All results below come from a machine-learned surrogate that estimates what the named method would give; none is a calculation or measurement. Some random noise has been added.

For reference, the ML-predicted DFT-HSE06 full dissociation energy (cost of separating the cluster into a vacancy and individual dopants, all neutral) for the Sb3PV complex in diamond-cubic Ge (Fd-3m) is about 5.52 eV.
When the vanadium interstitial located at the SiGe3(001)/a-Y0.8Ta0.2O1.7 boundary (remark: an idealized interface; a learned potential made the glass) is treated with ML-predicted DFT-r2SCAN, the interface segregation energy (lowest-energy interface site minus semiconductor bulk site) is -2.1 eV.
Property: minimum segregation energy (interface minus semiconductor interior, at the most favourable site); system: S on the Si sublattice at the interface that silicon(110) forms with Zr3Au (remark: an idealized interface); ML-predicted DFT-r2SCAN value: -2.5 eV.
Modelling the C_i–Ti_Ge pair in diamond-cubic Ge (Fd-3m, no. 227) with ML-predicted DFT-HSE06, one finds that the binding energy of the complex (neutral defects, isolated defects minus complex) is about 2.2 eV.
The ML-predicted DFT-HSE06 number for the E_bind for neutral defects (positive means attraction) of the H-Pt pair (H_As–Pt_i) in CuAu-I ordered InGaAs2 (atomically ordered alloy) is 1.69 eV.
The ML-predicted DFT-r2SCAN value of the relaxed interfacial work of separation for ruthenium aluminide (110) on rhenium diboride (10-10) (rhenium diboride structure) with Ti at an areal density of 13.0 nm^-2 trapped beneath the film (remark: not checked against measurements) is 4.8 J/m².
For the work of separation after relaxation for the antimony(0001)/Hf-terminated hafnium diboride (0001) (aluminium diboride structure) stack with N at 2.00 monolayer coverage between the layers (remark: this method has passed no lab check, and failed one on pairs that react), the ML-predicted r2SCAN+rVV10 value is about 0.6 J/m².
ML-predicted DFT-r2SCAN puts the relaxed separation energy per unit area for nickel monoaluminide (110) on N-terminated ditantalum nitride (-12-11) (ε-Fe2N structure) with 8.8e14 B atoms per square centimetre between them (remark: not checked against measurements) at 3.1 J/m².
For the palladium(111)/iridium oxide (110) (rutile structure) junction incorporating a sheet density of 1.1e15 Cl atoms per cm² (remark: this method has passed no lab check, and failed one on pairs that react), the relaxed work of separation (cost per unit area of detaching the film, with the impurity on the more favourable face) at the ML-predicted r2SCAN+rVV10 level of theory is 1.8 J/m².
For a system consisting of Bi occupying one Si site located at the silicon(111)/chromium monogermanide (FeSi type) boundary (remark: an idealized interface), the ML-predicted DFT-r2SCAN dopant segregation energy (best interface site relative to the semiconductor interior, negative if the interface is preferred) is -1.2 eV.
Within the ML-predicted DFT-r2SCAN approximation, the segregation energy (dopant energy at the best interface site minus that inside the semiconductor) for substitutional Mg located at the silicon(100)/zinc boundary (remark: an idealized interface) takes the value about -2.4 eV.
Applied to the P-on-Mo substitution as a nearest neighbour of the Hf_Te substitutional defect in 1L-MoTe2, ML-predicted DFT-HSE06 gives the binding energy (drop in energy from two distant neutral defects to one neutral pair) as 3.3 eV.
If ML-predicted DFT-r2SCAN is used for B-terminated vanadium diboride (0001) (aluminium diboride structure) covered first with H at 4.0 atoms per nm² and then with magnesium(0001) (remark: not checked against measurements), the resulting relaxed work of separation (impurity left on the energetically preferred surface) is 2.0 J/m².
